Properties predicted by machine learning for possibly hypothetical materials.

When a MoIr/InP(110) stack is calculated with ML-r²SCAN, the interface energy is 0.99 J/m².

When the Ga$_3$Al/amorphous ZrO$_2$ interface is calculated with ML-r²SCAN (remark: a learned potential made the glass), the unrelaxed work of separation is 1.42 J/m².

We ran ML-r²SCAN with HSE06 band edges on Zr2Ni on O-terminated diamond(111) (remark: this method failed a lab check) and found that its electron barrier is 3.62 eV.

We ran ML-r²SCAN on a-ZrO$_2$–SiO$_2$ (80 mol% ZrO$_2$, 20 mol% SiO$_2$) (remark: a learned potential made the glass) and found that its static dielectric constant is 18.7.

When a neutral O vacancy in CuGeTeO6 [Ima2] (O-rich) is calculated with ML-r²SCAN, the formation energy is 2.21 eV.

We ran ML-r²SCAN+rVV10 on rhombohedral RbIO$_3$(11$\bar{2}$0)/fcc Al(100) (remark: this method failed a lab check) and found that its work of separation is 2.31 J/m².

We ran ML-r²SCAN+rVV10 with HSE06 band edges on cubic Na$_2$Se(111) covered by fcc Ag(110) (remark: this method failed a lab check) and found that its electron barrier is 0.78 eV.

When Al at infinite dilution in face-centered cubic Rh is calculated with ML-r²SCAN, the heat of solution from its element is -2.01 eV.

We ran ML-r²SCAN on the Nb–Zr exchange defect in cubic ZrNb$_2$O$_7$ [Pa$\bar{3}$] (charge: 0) and found that its energy to exchange two nearby atoms is 1.35 eV.

When LaAlNiRu [P4mm] is calculated with ML-r²SCAN, the shear modulus is 41.9 GPa.

When rhombohedral Ti$_2$PtB$_3$ [R$\bar{3}$m] is calculated with ML-r²SCAN, the plasma frequency is 3.86 eV.

We ran ML-HSE06 + SOC on Al0.75Ga0.25Sb/In0.75Al0.25As on MgS0.75Te0.25(001) (remark: this method failed a lab check) and found that its hole barrier from the first layer into the second is 0.68 eV.

We ran ML-r²SCAN+rVV10 with HSE06 band edges on hexagonal BN(0001) on orthorhombic SrCaGe(001) and found that its valence offset (film less substrate) is -4.31 eV.

When orthorhombic Mg$_5$RhZn$_6$ [Immm] is calculated with ML-r²SCAN, the plasma frequency is 5.59 eV.

We ran ML-r²SCAN+rVV10 on monoclinic YBi$_3$Te$_6$ [P2$_1$/m] and found that its static dielectric constant is 36.2.

When hexagonal ZnTcTe$_2$ [P$\bar{6}$m2] is calculated with ML-HSE06, the estimated band gap is 0.03 eV.